# Surrogate-model predictions for known or invented materials

crystalline MoNbN2 on amorphous ZrO2 by ML-r²SCAN (remark: a learned potential made the glass) => unrelaxed work of adhesion 2.3 J/m2